# Properties predicted by machine learning for possibly hypothetical materials (not calculations)

compound & space group & system & method & remark & transition level above valence band (0/-1) [eV] \\
\hline
AgPtO$_{2}$ & P2/m & hydrogen at an interstitial site & ML-HSE06 & further charges may be stable & 1.66 \\
Zn$_{3}$InCoO$_{6}$ & R3m & chromium incorporated on the zinc sublattice & ML-HSE06 & further charges may be stable & 2.91 \\
Ca$_{2}$VN$_{3}$ & C2/c & vanadium monovacancy & ML-HSE06 & further charges may be stable & 2.14 \\
TiO2 & Pbcn & Cu on Ti's site & ML-r²SCAN with HSE06 band edges & further charges may be stable & 1.42 \\